1. PdF4 (P-1): ML-r2SCAN+U+rVV10 hole density of states mass 8.8 m_e
2. Ce5C2Cl9 (P-1): ML-r2SCAN+U hole density of states mass 15.6 m_e
3. BaCe2Se2F4 (I4/mmm): ML-r2SCAN hole density of states mass 6.5 m_e
4. FrTl6I3Br6 (P212121): ML-r2SCAN+rVV10 hole density of states mass 2.43 m_e
5. HgGe2I3Cl3 (Pca21): ML-r2SCAN+rVV10 hole density of states mass 2.00 m_e
6. Cs2GdScS4 (P-3m1): ML-r2SCAN+rVV10 hole density of states mass 2.69 m_e
7. CaP3NOF18 (P3): ML-r2SCAN+rVV10 hole density of states mass 32.7 m_e
8. LiCoPtS4 (P63mc): ML-r2SCAN hole density of states mass 9.0 m_e
9. Ca2GaSbO5 (Cmc21): ML-r2SCAN+rVV10 hole density of states mass 3.42 m_e
10. InZnS2 (C2/c): ML-r2SCAN+rVV10 hole density of states mass 1.97 m_e
11. C8H7O9Tb (P-1): ML-r2SCAN+rVV10 hole density of states mass 8.3 m_e
12. MgMnCl6 (P-31m): ML-r2SCAN+U+rVV10 hole density of states mass 3.53 m_e
13. NaLi2PaGa4S10 (P2/m): ML-r2SCAN hole density of states mass 3.34 m_e
14. SiSeBr2 (Pna21): ML-r2SCAN+rVV10 hole density of states mass 5.9 m_e
15. Sr2Ag2MgO2Se2 (I4/mmm): ML-r2SCAN hole density of states mass 2.55 m_e
16. Cs2Zn(SO4)2 (P21/c): ML-r2SCAN hole density of states mass 17.9 m_e